Estimated by a model fitted to DFT

Fd-3m SrPd2(100) on Fm-3m LiCl(100) / estimated r2SCAN+rVV10 (remark: this method failed a lab check: work of separation) / W_sep: 0.52 J/m²